Learned estimates of DFT results for materials that may not exist (not calculations).

Formula & Space group & Theory & Result \\
\hline
CsLiTiSe3 & Cmcm & ML-r²SCAN, quasi-harmonic to first order & r2SCAN-calculated average linear thermal expansivity at room temperature 25.1 10⁻⁶/K \\
V$_{3}$Ag$_{2}$Te$_{4}$Pt$_{3}$ & #12 & ML-r²SCAN & average linear thermal expansivity at room temperature 13.4 10⁻⁶/K \\